Output of a DFT surrogate for possibly hypothetical materials (not calculations)

When a (10-1)-oriented V9Si2N3 surface (C2/m) is calculated with an ML model of the study of adsorption in HSE06 (starting from r2SCAN's structures), the hybrid-DFT (HSE06) adsorption energy for *H is -1.06 eV.

When a (101)-oriented CuGa2 surface (I4/mcm) is calculated with ML-DFT (r2SCAN), the adsorption energy E_ads of F at the r2SCAN level is -0.69 eV.

When the (12-38) surface of Y5CN4 (R-3m) is calculated with ML-DFT (r2SCAN), the adsorption energy E_ads of S at the r2SCAN level is -2.77 eV.

We ran ML-RPBE on a (20-1)-oriented YPdGa3 surface (Cm) and found that its RPBE adsorption energy of Cl is -1.67 eV.

We ran an ML model of the study of adsorption in HSE06 (starting from r2SCAN's structures) on a (112)-oriented Rh2HfAg surface (I4/mmm) and found that its hybrid-DFT (HSE06) adsorption energy for *Cl is -1.86 eV.

When a (100)-oriented Ta2Cr2CoRh surface (Amm2) is calculated with ML-RPBE, the RPBE adsorption energy of O is -1.88 eV.

We ran ML-RPBE on the (001) surface of Li2HgSnTe4 (I-42m) and found that its ΔE_ads(OH) at the RPBE level is 0.75 eV.

We ran an ML model of the study of adsorption in HSE06+D4 (starting from r2SCAN's structures) on a (100)-oriented K2InCr2MnSe8 surface (C2/m) and found that its CO adsorption energy (HSE06+D4) is -0.46 eV.